# Values estimated by a neural network

ML-r²SCAN run on amorphous Fe60Co18B22 (remark: a learned potential made the glass; the modulus is about 15% above a fully relaxed glass's) finished: Young's modulus = 182 GPa
ML-r²SCAN+rVV10 run on CsCl-type HoHg(111) on a hexagonal Ti(0001) substrate (remark: this method failed a lab check) finished: work of separation = 2.88 J/m²
ML-HSE06 run on SrTlSe2F (No. 2) finished: predicted band gap = 1.36 eV
ML-r²SCAN+rVV10 run on P63/mmc C(0001) on Cmcm InVO4(010) (remark: this method failed a lab check) finished: work of separation = 0.27 J/m²
ML-r²SCAN+rVV10 run on Mg4ZnS5 (No. 119), neutral Zn vacancy defect, Zn-rich conditions finished: formation energy = 5.08 eV
ML-r²SCAN with HSE06 band edges run on Zr2Ga deposited on BAs(001) (remark: this method failed a lab check) finished: electron barrier = 1.06 eV
ML-DD-RSH-CAM run on AcSiS3 (No. 14), S vacancy defect (remark: further charges may be stable) finished: transition level above valence band (0/-1) = 3.70 eV
ML-r²SCAN with HSE06 band edges run on ScGa7N8 (No. 8), vanadium-for-Sc substitution (remark: further charges may be stable) finished: transition level above valence band (0/-1) = 3.48 eV
ML-r²SCAN run on Y2Ru5Al9 (No. 139), neutral Ru vacancy defect, Ru-rich conditions finished: formation energy = 2.39 eV
ML-r²SCAN run on interface between Fe3Tc and a-HfSiO4, with 7 O/nm² at the interface (remark: a learned potential made the glass) finished: unrelaxed work of separation = 1.40 J/m²
ML-r²SCAN+rVV10 run on Ni(001) deposited on TiN(110) (rock salt type) (remark: this method failed a lab check) finished: work of separation = 3.73 J/m²
ML-r²SCAN+rVV10 run on C3H6N14O2 (No. 2) finished: mean electron effective mass = 13.2 m_e
ML-r²SCAN+rVV10 on a learned potential's paths run on InSbS3 (Pnma), In migration by the interstitial mechanism, charge: 3, path: the easiest finished: migration barrier = 0.59 eV
ML-HSE06 run on MgTa2O6 (P42/mnm) (remark: without LO-TO splitting) finished: highest zone-center phonon frequency = 900 cm-1
ML-r²SCAN run on Fe2CoSnC (No. 123) finished: phonon-limited resistivity at 300 K = 39.9 μΩ cm
ML-r²SCAN+U run on FeSeO4 (Pmn21), Se and Fe on each other's sites, charge: 0 finished: energy to exchange two nearby atoms = 2.94 eV